Estimated by a model fitted to DFT

Q: What does surrogate DFT-HSE06 give for vacancy-assisted diffusion of substitutional Ca on Si sites in 4H-SiC (2+ charge state)?
A: The migration barrier is 4.65 eV.

Q: What does surrogate DFT-HSE06 give for Cr diffusing interstitially in garnet Y$_3$Al$_5$O$_{12}$ (3+ charge state)?
A: The migration barrier is 1.17 eV.

Q: What does ML-DFT-r2SCAN give for vacancy-assisted diffusion of substitutional Se on Si sites in diamond-cubic Si (2+ charge state)?
A: The migration barrier is 1.98 eV.